La dissolved in Rh at 400 K; ML-r²SCAN; free energy of segregation to grain boundaries -1.80 eV
Au dissolved in Ni at 900 K; ML-r²SCAN; free energy of segregation to grain boundaries -0.59 eV
H dissolved in Al at 850 K; ML-r²SCAN; free energy of segregation to grain boundaries -0.18 eV
Y in Ni at 400 K; ML-r²SCAN; free energy of segregation to grain boundaries -1.69 eV
Y dissolved in Co at 500 K; ML-r²SCAN; free energy of segregation to grain boundaries -1.52 eV
I dissolved in Cu at 400 K; ML-r²SCAN; free energy of segregation to grain boundaries -1.32 eV
Ti dissolved in Ni at 750 K; ML-r²SCAN; free energy of segregation to grain boundaries -0.39 eV
Sc in Ru at 400 K; ML-r²SCAN; free energy of segregation to grain boundaries -0.62 eV
Na dissolved in Mo at 850 K; ML-r²SCAN; free energy of segregation to grain boundaries -1.12 eV
Al dissolved in Au at 650 K; ML-r²SCAN; free energy of segregation to grain boundaries -0.28 eV
Li dissolved in Ir at 600 K; ML-r²SCAN; free energy of segregation to grain boundaries -0.37 eV
Ru dissolved in Ni at 400 K; ML-r²SCAN; free energy of segregation to grain boundaries -0.23 eV
Rh dissolved in Pt at 800 K; ML-r²SCAN; free energy of segregation to grain boundaries 0.07 eV
As dissolved in Al at 450 K; ML-r²SCAN; free energy of segregation to grain boundaries -0.50 eV
K dissolved in Co at 450 K; ML-r²SCAN; free energy of segregation to grain boundaries -1.90 eV
I in Ru at 700 K; ML-r²SCAN; free energy of segregation to grain boundaries -1.42 eV